Estimates for ideal, clean interfaces

surrogate r2SCAN+rVV10 gives La2BiO2 (103) [I4/mmm]/MnPt (101) [P4/mmm] a work of separation of 1.59 J/m².
surrogate r2SCAN+rVV10 gives Pm-3m NdCd(110) on P4/nmm LaCuOS(001) (remark: this method failed a lab check: work of separation) a work of separation of 2.16 J/m².
surrogate r2SCAN+rVV10 gives Cu3TaTe4 (110) [P-43m]/Ag3PO4 (110) [P-43n] a work of separation of 0.98 J/m².
surrogate r2SCAN+rVV10 gives YZn (110) [Pm-3m]/Hf2Si (101) [I4/mcm] a work of separation of 2.68 J/m².
surrogate r2SCAN+rVV10 predicts that Ta (110) [Im-3m]/Cs2S (100) [Pnma] (remark: this method failed a lab check: work of separation) has a work of separation of 0.43 J/m².
surrogate r2SCAN+rVV10 predicts that Bi2TeO5 (100) [Aem2]/ZnSe (100) [F-43m] has a work of separation of 0.58 J/m².
surrogate r2SCAN+rVV10 gives Be (0001)/corundum-structured Ga2O3 (0001) (remark: this method failed a lab check: a work of adhesion's change between two substrates) a work of separation of 1.61 J/m².
surrogate r2SCAN+rVV10 gives Im-3m W(110) on Pnma HfSi(001) a work of separation of 3.99 J/m².
surrogate r2SCAN+rVV10 predicts that Ca3SnO (100) [Pm-3m]/BaNiO3 (11-20) [P63/mmc] has a work of separation of 1.68 J/m².
surrogate r2SCAN+rVV10 gives Hf3AlN (001) [Cmcm]/BaHCl (001) [P4/nmm] (remark: this method failed a lab check: work of separation) a work of separation of 0.61 J/m².
surrogate r2SCAN+rVV10 predicts that CuAu (101)/TiO2-terminated SrTiO3 (001) (remark: this method failed a lab check: a work of adhesion's change between two substrates) has a work of separation of 1.09 J/m².
surrogate r2SCAN+rVV10 gives Ru (10-11) [P63/mmc]/Ca3PN (110) [Pm-3m] (remark: this method failed a lab check: work of separation) a work of separation of 1.41 J/m².
surrogate r2SCAN+rVV10 gives TlBiS2 (10-14) [R-3m]/Nd2O2Te (103) [I4/mmm] a work of separation of 0.91 J/m².
surrogate r2SCAN+rVV10 predicts that C2/m Ni3Sn4(001) on P6/mmm YSi2(10-10) has a work of separation of 2.1 J/m².
surrogate r2SCAN+rVV10 gives Nb3Pt (100) [Pm-3n]/W (110) [Im-3m] a work of separation of 5.34 J/m².
surrogate r2SCAN+rVV10 gives Os (10-10) [P63/mmc]/BaTiO3 (100) [P4mm] (remark: this method failed a lab check: work of separation) a work of separation of 2.69 J/m².
surrogate r2SCAN+rVV10 predicts that In (101)/Sn-terminated Ti2SnC (0001) (remark: this method has passed no lab check, and failed one on pairs that react) has a work of separation of 1.36 J/m².
surrogate r2SCAN+rVV10 gives P63/mcm Zr5Ge3(0001) on R-3m PtTe(0001) a work of separation of 2 J/m².
surrogate r2SCAN+rVV10 gives P63/mmc Ta4AlC3(0001) on Fm-3m Rb2Te(111) (remark: this method failed a lab check: work of separation) a work of separation of 0.96 J/m².
surrogate r2SCAN+rVV10 gives TaGe2 (10-10) [P6222]/Mo3Al2C (110) [P4132] a work of separation of 3.7 J/m².
surrogate r2SCAN+rVV10 gives MgH2 (100) [P42/mnm]/Ca4As2O (001) [I4/mmm] a work of separation of 0.82 J/m².
surrogate r2SCAN+rVV10 gives Im-3m Cs(110) on P6/mmm LaGa2(10-12) a work of separation of 0.76 J/m².
surrogate r2SCAN+rVV10 gives LaMg3 (111) [Fm-3m]/NaLuS2 (0001) [R-3m] (remark: this method failed a lab check: work of separation) a work of separation of 0.96 J/m².
surrogate r2SCAN+rVV10 predicts that MnIr (110) [P4/mmm]/TmAu (100) [Pm-3m] has a work of separation of 3.57 J/m².
surrogate r2SCAN+rVV10 gives Mo3Ge (110) [Pm-3n]/Al (111) [Fm-3m] a work of separation of 4.44 J/m².
surrogate r2SCAN+rVV10 predicts that Ru (10-11) [P63/mmc]/YTaO4 (010) [P2/c] (remark: this method failed a lab check: work of separation) has a work of separation of 1.27 J/m².
surrogate r2SCAN+rVV10 predicts that Mg (0001)/SrO (110) (remark: this method failed a lab check: a work of adhesion's change between two substrates) has a work of separation of 1.34 J/m².
surrogate r2SCAN+rVV10 gives Ce (001)/B-terminated TaB2 (0001) (remark: this method has passed no lab check, and failed one on pairs that react) a work of separation of 4.31 J/m².
surrogate r2SCAN+rVV10 predicts that NbGa3 (112) [I4/mmm]/Nb3Te4 (10-10) [P63/m] has a work of separation of 1.54 J/m².
surrogate r2SCAN+rVV10 gives Na (100) [Im-3m]/ZnRh2O4 (100) [Fd-3m] (remark: this method failed a lab check: work of separation) a work of separation of 2.82 J/m².
surrogate r2SCAN+rVV10 gives YRh2 (111) [Fd-3m]/NbPd3 (001) [I4/mmm] a work of separation of 3.87 J/m².
surrogate r2SCAN+rVV10 gives Ru(0001) on Bi2O3(010) (bismite structure) (remark: this method failed a lab check: a work of adhesion's change between two substrates) a work of separation of 1.17 J/m².